# Neural-network predictions for real and hypothetical materials

Task: estimate the ML-r²SCAN+rVV10 with HSE06 band edges result for Amm2 BaTiO3(010) on R-3c FeBO3(0001).
Answer: valence band offset ΔEv (positive if lower in FeBO3) 0.6 eV

Task: estimate the ML-r²SCAN result for La2Co2Ni (space group Pmc21).
Answer: ħω_p 1.5 eV

Task: estimate the ML-r²SCAN+rVV10 with HSE06 band edges result for Nb(110) on PbF2(111) (fluorite structure).
Answer: n-type barrier height 2.2 eV

Q: What does ML-r²SCAN+rVV10 give for As2Ba2OSr2 (110) (space group I4/mmm, No. 139) (from the bulk band edges)?
A: The ionization potential (IP) is 2.2 eV.